crystal; symmetry; functional; remark; DD-r²SCANH Eg(min. direct) − Eg(fundamental) [eV]
rhombohedral F6 Pb1 Rb4; R-3c, no. 167; ML-DD-r2SCANH with spin-orbit coupling; -; 0.016
orthorhombic La2 O4 Pb1; Pnma, no. 62; ML-DD-r2SCANH with spin-orbit coupling; -; 0.055
tetragonal ordered Mg0.5Cd0.5S; P4_12_12, no. 92; ML-DD-r2SCANH; -; 0.000
monoclinic Cr1 In1 O7 Ta1; P2_1, no. 4; ML-DD-r2SCANH with spin-orbit coupling; -; 0.024
triclinic lithium magnesium nitride; P-1, no. 2; ML-DD-r2SCANH; -; 0.018
tetragonal Al1 Cu1 Hg2 S4; I-42m, no. 121; ML-DD-r2SCANH with spin-orbit coupling; -; 0.000
tetragonal O8 Rb2 Ti1 V2; P4bm, no. 100; ML-DD-r2SCANH; -; 0.029
Ba2Y2Ru2I17Br; F222; ML-DD-r2SCANH with spin-orbit coupling; -; 0.015
SnTeS; P21/c; ML-DD-r2SCANH with spin-orbit coupling; -; 0.157
monoclinic Ba1 O10 W3; P2_1/c, no. 14; ML-DD-r2SCANH with spin-orbit coupling; -; 0.038
tetragonal Ga2 Mg1 N4 Sn1; I-4, no. 82; ML-DD-r2SCANH with spin-orbit coupling; -; 0.000
monoclinic O3 Rb1 Sr1 Tl1; C2/c, no. 15; ML-DD-r2SCANH with spin-orbit coupling; -; 0.025
XeNO3F; P21/c; ML-DD-r2SCANH with spin-orbit coupling; -; 0.029
rhombohedral Au3 F9 Si1 Sn2; R3m, no. 160; ML-DD-r2SCANH with spin-orbit coupling; -; 0.149
monoclinic Ge1 O1 Se1; P2_1/c, no. 14; ML-DD-r2SCANH with spin-orbit coupling; -; 0.090
monoclinic neodymium(III) sulfide; C2/m, no. 12; ML-DD-r2SCANH with spin-orbit coupling; 4f levels left out; 0.171